Compound & Space group & Method & in-plane (ab) electron effective mass [m0] \\
\hline
YBe3Bi3 & R-3 & ML-r2SCAN+rVV10 & 0.41 \\
Cd3Sc2TeO9 & P63mc & ML-r²SCAN & 0.39 \\
CsNaK2OCl2 & I4mm & ML-r2SCAN+rVV10 & 0.44 \\
CaNa$_2$(SiO$_3$)$_2$ & P-3, trigonal & ML-r2SCAN+rVV10 & 0.51 \\
CaZn$_2$S$_2$F$_4$ & I4/mmm, tetragonal & ML-r²SCAN & 0.63 \\
SrLa$_2$SnO$_6$ & R3, rhombohedral & ML-r²SCAN & 0.56 \\
KTl$_3$Au$_6$S$_5$ & P31m, trigonal & ML-r2SCAN+rVV10 & 0.45 \\
K$_3$Nd$_2$Ti$_3$SbO$_{13}$ & P3$_2$21, trigonal & ML-r²SCAN & 1.75 \\
KCs$_2$PaF$_8$ & I-4m2, tetragonal & ML-r²SCAN & 47 \\
K$_3$RbH$_4$ & I4/mmm, tetragonal & ML-r2SCAN+rVV10 & 0.57 \\
Na$_2$NiPaO$_6$ & R3, rhombohedral & ML-r²SCAN & 4.7 \\
C$_{17}$H$_{13}$N$_3$O & P-3m1, trigonal & ML-r²SCAN & 3.4 \\
Li3KBe2F8 & P-3m1 & ML-r²SCAN & 0.68 \\
ScV$_5$O$_{14}$ & P4/n, tetragonal & ML-r2SCAN+U & 1.54 \\
Ag$_2$AlGaTe$_4$ & I-4, tetragonal & ML-r2SCAN+rVV10 & 0.127 \\
Ag$_2$LiSbS$_4$ & I-42m, tetragonal & ML-r2SCAN+rVV10 & 0.258 \\
Rb$_3$Sc$_2$ZnF$_{11}$ & R3, rhombohedral & ML-r²SCAN & 7.3 \\
Na$_3$MoH$_8$ & I-42m, tetragonal & ML-r²SCAN & 3.0 \\
Ba3VFe2O8 & P-3m1 & ML-r2SCAN+U & 6.5 \\
Cs3Mn2Cl2F5 & I4/mmm & ML-r2SCAN+U & 0.48 \\
GeS & P3m1 & ML-r2SCAN+rVV10 & 0.34 \\
Ca$_4$MgRe$_2$O$_{12}$ & R3m, rhombohedral & ML-r²SCAN & 2.51 \\
Ca2ZnF6 & P42/ncm & ML-r²SCAN & 0.63 \\
KOsCl6 & R-3m & ML-r2SCAN+rVV10 & 6.2 \\
Tl$_2$ZnCl$_5$ & P-31m, trigonal & ML-r2SCAN+U+rVV10 & 1.21 \\
Ca2BiNaF8 & I4/mmm & ML-r²SCAN & 1.51 \\
AgScO$_2$ & I4cm, tetragonal & ML-r²SCAN & 0.56 \\
K2Rb2BeSb2 & R-3m & ML-r2SCAN+rVV10 & 0.272 \\
Ag$_3$Sc$_3$TiS$_8$ & R-3m, rhombohedral & ML-r²SCAN & 1.78 \\
Rb$_{12}$Tc$_7$NO$_{28}$ & P3m1, trigonal & ML-r²SCAN & 18.3 \\
Zn3As2S8 & P-4n2 & ML-r²SCAN & 0.82 \\
InAuS$_3$ & P6$_1$, hexagonal & ML-r²SCAN & 1.08 \\